Machine-learning estimates, not calculations

Compound	Space group	System	Functional	Remark	Result
4H-SiC	-	Be–F defect pair (Be$_{\mathrm{i}}$–F$_{\mathrm{C}}$)	ML-estimated hybrid DFT (HSE06)	-	binding energy (positive if they attract) (F_C(0) + Be_i(0) → F_C–Be_i(0)) 2.18 eV
sapphire (Al$_2$O$_3$)	-	Si–K defect pair (Si$_{\mathrm{Al}}$–K$_{\mathrm{Al}}$)	surrogate hybrid DFT (HSE06)	shallow levels aren't counted	transition level above valence band (+3/+2) 0.01 eV
HfO2	Pca21	Ag on Hf's site next to Re on Hf's site	ML-hybrid DFT (HSE06)	shallow levels aren't counted	transition level above valence band (-1/-2) 3.23 eV